Surrogate-model predictions

compound	theory	remark	result
ThRh$_{3}$(110) [Pm$\bar{3}$m]/PtGe$_{2}$(110) [Pnnm]	ML-predicted r2SCAN+rVV10	-	work of separation per unit area 4 J m-2
Fd-3m MgCu2(110) on Pnma PdSi(111)	ML-predicted r2SCAN+rVV10	-	work of separation per unit area 2.8 J m-2
LaRh$_{2}$(111) [Fd$\bar{3}$m]/BaO$_{2}$(001) [I4/mmm]	ML-predicted r2SCAN+rVV10	this method failed a lab check: work of separation	work of separation per unit area 2.8 J m-2
MnAs(10$\bar{1}$0) [P6$_{3}$/mmc]/CeO$_{2}$(110) [Fm$\bar{3}$m]	ML-predicted r2SCAN+rVV10	this method failed a lab check: work of separation	work of separation per unit area 1.4 J m-2
SrTl(100) [Pm$\bar{3}$m]/Mg$_{2}$Sn(111) [Fm$\bar{3}$m]	ML-predicted r2SCAN+rVV10	this method failed a lab check: work of separation	work of separation per unit area 1.1 J m-2
W(100) [Pm$\bar{3}$n]/AgScO$_{2}$(01$\bar{1}$2) [R$\bar{3}$m]	ML-predicted r2SCAN+rVV10	this method failed a lab check: work of separation	work of separation per unit area 2.5 J m-2
MgAl$_{2}$Se$_{4}$(0001) [R$\bar{3}$m]/SrY$_{2}$O$_{4}$(100) [Pnma]	ML-predicted r2SCAN+rVV10	-	work of separation per unit area 0.3 J m-2
P6422 TaSi2(0001) on I4/mmm Pa(110)	ML-predicted r2SCAN+rVV10	-	work of separation per unit area 3.8 J m-2
YMg(110) [Pm$\bar{3}$m]/ZrGe$_{2}$(010) [Cmcm]	ML-predicted r2SCAN+rVV10	-	work of separation per unit area 2.9 J m-2
P63/mmc Tl(10-10) on Cmcm TiSi2(001)	ML-predicted r2SCAN+rVV10	-	work of separation per unit area 1.1 J m-2
I4/mmm NbGa3(001) on Fm-3m ScSb(100)	ML-predicted r2SCAN+rVV10	-	work of separation per unit area 1.6 J m-2
Ti$_{2}$InN(10$\bar{1}$0) [P6$_{3}$/mmc]/BaTe$_{2}$(100) [I4/mcm]	ML-predicted r2SCAN+rVV10	this method failed a lab check: work of separation	work of separation per unit area 0.9 J m-2
V$_{2}$Se$_{9}$(110) [C2/c]/PdSe$_{2}$(001) [Pbca]	ML-predicted r2SCAN+rVV10	-	work of separation per unit area 0.2 J m-2
Pd(111) on Ti-ended Ti5Si3(10−11) (Mn5Si3 structure)	ML-predicted r2SCAN+rVV10	this method has passed no lab check, and failed one on pairs that react	interface separation energy 4.6 J m-2
Li$_{2}$ZrF$_{6}$(10$\bar{1}$1) [P$\bar{3}$1m]/Na$_{2}$PtO$_{2}$(011) [Immm]	ML-predicted r2SCAN+rVV10	-	work of separation per unit area 0.3 J m-2
PrHg(100) [Pm$\bar{3}$m]/Xe(111) [Fm$\bar{3}$m]	ML-predicted r2SCAN+rVV10	this method failed a lab check: work of separation	work of separation per unit area 0.4 J m-2
Nb$_{3}$B$_{2}$(100) [P4/mbm]/GaP(110) [F$\bar{4}$3m]	ML-predicted r2SCAN+rVV10	this method failed a lab check: work of separation	work of separation per unit area 2.7 J m-2
Au(111) [Fm$\bar{3}$m]/ZrTe$_{5}$(021) [Cmcm]	ML-predicted r2SCAN+rVV10	-	work of separation per unit area 0.9 J m-2
RuO$_{2}$(100) [P4$_{2}$/mnm]/FeSi(110) [P2$_{1}$3]	ML-predicted r2SCAN+rVV10	this method failed a lab check: work of separation	work of separation per unit area 3.9 J m-2
AcH$_{2}$(111) [Fm$\bar{3}$m]/NbTe$_{2}$(20$\bar{1}$) [C2/m]	ML-predicted r2SCAN+rVV10	-	work of separation per unit area 1.2 J m-2
Sn(101) [I4$_{1}$/amd]/RuAs$_{2}$(010) [Pnnm]	ML-predicted r2SCAN+rVV10	this method failed a lab check: work of separation	work of separation per unit area 1.4 J m-2
Pt(100) [Fm$\bar{3}$m]/CaTiSiO$_{5}$(100) [P2$_{1}$/c]	ML-predicted r2SCAN+rVV10	this method failed a lab check: work of separation	work of separation per unit area 1 J m-2
Al(001) on a rock salt-structured KCl(001) substrate	ML-predicted r2SCAN+rVV10	this method failed a lab check: a work of adhesion's change between two substrates	interface separation energy 0.3 J m-2
Zr$_{2}$InN(0001) [P6$_{3}$/mmc]/GaAs(110) [F$\bar{4}$3m]	ML-predicted r2SCAN+rVV10	this method failed a lab check: work of separation	work of separation per unit area 2.9 J m-2
NbSe$_{2}$(0001) [P6$_{3}$/mmc]/SrNb$_{4}$O$_{6}$(001) [P4/mmm]	ML-predicted r2SCAN+rVV10	-	work of separation per unit area 1.5 J m-2
Li$_{2}$AgSb(110) [F$\bar{4}$3m]/PrScO$_{3}$(100) [Pnma]	ML-predicted r2SCAN+rVV10	-	work of separation per unit area 1 J m-2
ThOS(001) [P4/nmm]/TbN(100) [Fm$\bar{3}$m]	ML-predicted r2SCAN+rVV10	-	work of separation per unit area 0.6 J m-2
ZrIr$_{3}$(100) [Pm$\bar{3}$m]/LiGa(100) [Fd$\bar{3}$m]	ML-predicted r2SCAN+rVV10	-	work of separation per unit area 3.9 J m-2
Ag$_{5}$SbS$_{4}$(110) [Cmc2$_{1}$]/KLaTe$_{2}$(01$\bar{1}$2) [R$\bar{3}$m]	ML-predicted r2SCAN+rVV10	-	work of separation per unit area 1 J m-2
YbPd(111) [Pm$\bar{3}$m]/LaOF(100) [P4/nmm]	ML-predicted r2SCAN+rVV10	this method failed a lab check: work of separation	work of separation per unit area 1.6 J m-2
Na(110) on an orthorhombic perovskite-structured LaInO$_{3}$(001) substrate	ML-predicted r2SCAN+rVV10	this method failed a lab check: a work of adhesion's change between two substrates	interface separation energy 1.2 J m-2
NbB$_{2}$(10$\bar{1}$1) [P6/mmm]/Fe$_{3}$C(110) [Pnma]	ML-predicted r2SCAN+rVV10	-	work of separation per unit area 3.7 J m-2